A fitted model's guesses for materials that may not exist.

Formula, Space group, Method, Phonon contribution to the Helmholtz free energy (T = 200 K) [meV atom⁻¹]
C13H9BrF5N, Pc, ML-r²SCAN+rVV10, 173.5